## Li3Ca2 (R-3m)
ML-r2SCAN results
reflectance (450 nm): 69 %

## hexagonal ScN₂ (P6/mmm)
ML-r2SCAN results
reflectance (450 nm): 41 %

## hexagonal TiNbVAs (P6̄m2)
ML-r2SCAN results
reflectance (450 nm): 54 %

## hexagonal Ba₃Mg₃PdAg₂ (P6̄2m)
ML-r2SCAN results
reflectance (450 nm): 47 %

## trigonal InFePd₄W (P3₁)
ML-r2SCAN results
reflectance (450 nm): 56 %

## monoclinic CaMnAl₃ (Pm)
ML-r2SCAN results
reflectance (450 nm): 55 %

## γ1-Cu₉Ga₄
ML-r2SCAN results
reflectance (450 nm): 64 %

## tetragonal CaTa₃Al₂Pt₆ (P4/m)
ML-r2SCAN results
reflectance (450 nm): 49 %